# Properties predicted by machine learning for known or invented materials

- NaO6TaW [Imma], (112) surface plane: ML-DFT-r2SCAN ionisation energy 6.87 eV